Surrogate-model predictions for materials that may not exist:

According to ML-HSE06 + SOC, Al0.625Ga0.375Sb/Al0.1875Ga0.8125Sb on In0.0625Ga0.9375Sb(001) (remark: this method failed a lab check) has a conduction band offset Ec(Al₀.₁₈₇₅Ga₀.₈₁₂₅Sb) − Ec(Al₀.₆₂₅Ga₀.₃₇₅Sb) of -0.34 eV. At the ML-RPBE level, the (21-30) surface of AgAu6Zn2 [P-62m] shows a DFT-RPBE adsorption energy E_ads of H of 0.25 eV. At the ML-evGW0 level, YOCl [R3̄m] shows a predicted VBM–CBM gap of 7.30 eV. According to an ML model of the study of adsorption in HSE06 (starting from r2SCAN's structures), the (011̄2) surface plane of TaVGe₂ [R3] has an E_ads of CO (HSE06) of -1.94 eV. According to ML-DFT (r2SCAN), InBSbAs [P6̄m2] has an electrical resistivity at 300 K of 34.3 micro-ohm cm. According to ML-DFT (r2SCAN), TcAgOs6 [P-6m2] has a compression modulus of 339 GPa. According to ML-r2SCAN+rVV10, a-In₀.₆₆Mg₀.₃₄O₁.₂₃₃N₀.₀₆₅ (remark: a learned potential made the glass) has a formation energy relative to the pure elements of -2.00 eV per atom. According to ML-DFT (r2SCAN), Y₅Hf₅MnCoRh₈ [P4/mmm] has a compression modulus of 132 GPa. At the ML model of a dielectric-dependent hybrid + SOC level, a K₀.₅Ag₀.₅NbO₃/KTa₀.₂₅Nb₀.₇₅O₃ heterostructure on a (001) K₀.₅Ag₀.₅TaO₃ substrate (remark: this method failed a lab check) shows a valence band offset Ev(K₀.₅Ag₀.₅NbO₃) − Ev(KTa₀.₂₅Nb₀.₇₅O₃) of 0.35 eV. At the ML model of the study of adsorption in HSE06+D4 (starting from r2SCAN's structures) level, the (10-1) surface of CsW2ReTe3 [P21/m] shows a HSE06-D4 Ead of F of -0.28 eV. According to ML-DFT (r2SCAN), Ca₇Mg₇GaSi₇Ge [P6̄m2] has a ΔEf of -0.46 eV per atom. According to ML-DFT (r2SCAN), La₅FeGe₂ [Pbam] has a plasma energy ħω_p of 1.69 eV. According to ML-DFT (r2SCAN), amorphous Ge5Se50Bi45 (remark: a learned potential made the glass) has a static relative permittivity of 29.3. At the ML-DFT (r2SCAN) level, crystalline AlTa/Al₂O₃, with 7 O/nm² at the interface (remark: a learned potential made the glass) shows a rigid work of separation of 1.91 J/m2. According to an ML model of the study of adsorption in HSE06+D4 (starting from r2SCAN's structures), the (0001) surface of Ca2Ni3Sn [R-3m] has a HSE06-D4 Ead of O of -1.14 eV. According to ML-DFT (r2SCAN), Li₂Pt₂Ti₂O₉ [P1̄] has a high-frequency dielectric constant of 5.95.